These calculated values have been blurred a little, so none is exact

approximate HSE06 predicts that the Hf_Y-H_i complex in bixbyite Y2O3 has a +2/0 charge-state transition energy above the VBM of 3.11 eV.
approximate HSE06 predicts that Zr at a Hf site in monoclinic HfO2 has a transition level above valence band (0/-1) of 5.97 eV.
approximate HSE06 predicts that lithium replacing a gallium atom next to a scandium atom occupying a gallium site in wurtzite GaN in P63mc has an energy of the 0/-1 transition above the valence band top of 0.81 eV.
approximate HSE06 predicts that carbon replacing a nitrogen atom in bulk hexagonal BN has a ε(0/-1) − E_V of 2.38 eV.